Surrogate-model predictions

At the ML-DFT-HSE06 level, a nitrogen substitutional on selenium paired with a scandium substitutional on tungsten in 2H-Se2W shows a complex binding energy for E_F at midgap (positive = bound) of -0.02 eV. According to estimated DFT-HSE06, a magnesium substitutional on boron paired with an interstitial chromium atom in hexagonal BN has a complex binding energy for Mg_B′ + Cr_i• ⇌ (Mg_B-Cr_i)× (positive = bound) of 2.21 eV. According to ML-predicted DFT-HSE06, a nitrogen substitutional on oxygen paired with a tellurium substitutional on oxygen in cubic O3Y2 has a complex binding energy for N_O× + Te_O• ⇌ (N_O-Te_O)• (positive = bound) of 1.68 eV. At the surrogate DFT-HSE06 level, As on Zn's site next to interstitial Mn in InGaZnO4 (space group P2/m) (an ordered alloy) shows a complex binding energy for As_Zn••• + Mn_i••• ⇌ (As_Zn-Mn_i)•••••• (positive = bound) of -2.22 eV. According to estimated DFT-HSE06, an iron substitutional on hafnium paired with an iodine substitutional on oxygen in monoclinic HfO2 has a complex binding energy for Fe_Hf′ + I_O••• ⇌ (Fe_Hf-I_O)•• (positive = bound) of 2.06 eV. According to ML-estimated DFT-HSE06, a boron substitutional on hafnium paired with a beryllium substitutional on hafnium in HfO4Zr (space group Pc) (ordered alloy structure) has a complex binding energy for B_Hf′ + Be_Hf′′ ⇌ (B_Hf-Be_Hf)′′′ (positive = bound) of 0.25 eV. According to surrogate DFT-HSE06, an interstitial hydrogen atom paired with an interstitial lithium atom in β-Ga2O3 (space group C2/m) has a complex binding energy for H_i• + Li_i• + 2 e⁻ ⇌ (H_i-Li_i)× (positive = bound) of 0.03 eV. According to ML-estimated DFT-HSE06, a lanthanum substitutional on indium paired with a sulfur substitutional on oxygen in c-In2O3 has a complex binding energy for La_In× + S_O•••• ⇌ (La_In-S_O)•••• (positive = bound) of 0.35 eV. According to ML-predicted DFT-HSE06, Ca on Sr's site next to Sc on Ti's site in tetragonal SrTiO3 (space group I4/mcm) has a complex binding energy for Ca_Sr× + Sc_Ti′ + h⁺ ⇌ (Ca_Sr-Sc_Ti)× (positive = bound) of -0.02 eV. According to surrogate DFT-HSE06, a magnesium substitutional on tin paired with a rhenium substitutional on tin in rutile O2Sn has a complex binding energy for E_F at the CBM (positive = bound) of 1.51 eV. According to estimated DFT-HSE06, a carbon substitutional on aluminum paired with a sodium substitutional on aluminum in α-Al2O3 (space group R-3c) has a complex binding energy for C_Al• + Na_Al× ⇌ (C_Al-Na_Al)• (positive = bound) of 1.69 eV. According to ML-predicted DFT-HSE06, a tantalum substitutional on zirconium paired with an interstitial carbon atom in monoclinic O2Zr has a complex binding energy for Ta_Zr• + C_i× ⇌ (Ta_Zr-C_i)• (positive = bound) of 0.33 eV. At the ML-DFT-HSE06 level, Be on B's site next to P on As's site in cubic BAs (space group F-43m) shows a complex binding energy for neutral pair from neutral constituents (positive = bound) of 0.25 eV. At the surrogate DFT-HSE06 level, a copper substitutional on gallium paired with a fluorine substitutional on nitrogen in wurtzite GaN (space group P6_3mc) shows a complex binding energy for Cu_Ga′ + F_N•• ⇌ (Cu_Ga-F_N)• (positive = bound) of 1.78 eV. According to ML-DFT-HSE06, As on Ga's site next to Sn on Ga's site in zinc-blende GaAs (space group F-43m) has a complex binding energy for As_Ga× + Sn_Ga• ⇌ (As_Ga-Sn_Ga)• (positive = bound) of 0.11 eV. At the ML-DFT-HSE06 level, a selenium substitutional on silicon paired with a zinc substitutional on carbon in 3C-CSi shows a complex binding energy for E_F at the CBM (positive = bound) of 2.64 eV. At the estimated DFT-HSE06 level, a nitrogen substitutional on oxygen paired with a niobium substitutional on germanium in rutile GeO2 shows a complex binding energy for N_O••••• + Nb_Ge• ⇌ (N_O-Nb_Ge)•••••• (positive = bound) of -0.95 eV. According to estimated DFT-HSE06, P on O's site next to interstitial O in α-quartz SiO2 (space group P3221) has a complex binding energy for E_F at midgap (positive = bound) of 4.23 eV. According to ML-estimated DFT-HSE06, a substitutional bismuth impurity paired with a substitutional zinc impurity in diamond (C) has a complex binding energy for E_F at the CBM (positive = bound) of 0.12 eV. According to estimated DFT-HSE06, an indium substitutional on aluminum paired with a titanium substitutional on aluminum in wurtzite AlN has a complex binding energy for In_Al× + Ti_Al× ⇌ (In_Al-Ti_Al)× (positive = bound) of 0.03 eV. At the ML-predicted DFT-HSE06 level, a carbon substitutional on tungsten paired with an interstitial hydrogen atom in tungstenite (S2W) (space group P6_3/mmc) shows a complex binding energy for C_W′ + H_i× ⇌ (C_W-H_i)′ (positive = bound) of 2.91 eV. According to estimated DFT-HSE06, an iodine substitutional on oxygen paired with a copper vacancy defect in Cu2O (space group Pn-3m) has a complex binding energy for neutral pair from neutral constituents (positive = bound) of 3.66 eV. At the ML-DFT-HSE06 level, a boron substitutional on lanthanum paired with an oxygen interstitial in hexagonal La2O3 shows a complex binding energy for E_F at the CBM (positive = bound) of 0.14 eV. According to surrogate DFT-HSE06, Ga on Si's site next to Mg on Si's site in diamond cubic Si (space group Fd-3m) has a complex binding energy for neutral pair from neutral constituents (positive = bound) of 1.35 eV. At the ML-DFT-HSE06 level, a phosphorus substitutional on tin paired with an interstitial sodium atom in tetragonal OSn shows a complex binding energy for P_Sn′ + Na_i• ⇌ (P_Sn-Na_i)× (positive = bound) of 0.69 eV. At the ML-predicted DFT-HSE06 level, a sodium substitutional on silicon paired with an yttrium substitutional on silicon in sinoite (N2OSi2) shows a complex binding energy for neutral pair from neutral constituents (positive = bound) of 1.54 eV. According to ML-DFT-HSE06, an aluminum vacancy defect paired with an interstitial manganese atom in cubic AlAs has a complex binding energy for Vac_Al× + Mn_i•• ⇌ (Vac_Al-Mn_i)•• (positive = bound) of 1.22 eV. According to ML-predicted DFT-HSE06, a tantalum substitutional on zinc paired with an interstitial nickel atom in wurtzite OZn has a complex binding energy for Ta_Zn•• + Ni_i• ⇌ (Ta_Zn-Ni_i)••• (positive = bound) of -0.53 eV. At the ML-predicted DFT-HSE06 level, an aluminum substitutional on gallium paired with an interstitial iron atom in zinc blende GaSb shows a complex binding energy for Al_Ga× + Fe_i• ⇌ (Al_Ga-Fe_i)• (positive = bound) of 0.06 eV. According to surrogate DFT-HSE06, a silver substitutional on gallium paired with a magnesium substitutional on gallium in cubic GaP has a complex binding energy for Ag_Ga× + Mg_Ga′ ⇌ (Ag_Ga-Mg_Ga)′ (positive = bound) of 0.15 eV. At the estimated DFT-HSE06 level, a potassium substitutional on calcium paired with an yttrium substitutional on calcium in fluorite CaF2 shows a complex binding energy for K_Ca′ + Y_Ca• ⇌ (K_Ca-Y_Ca)× (positive = bound) of 0.53 eV. According to surrogate DFT-HSE06, a calcium substitutional on molybdenum paired with a hafnium substitutional on molybdenum in 2H-MoS2 has a complex binding energy for neutral pair from neutral constituents (positive = bound) of 0.86 eV.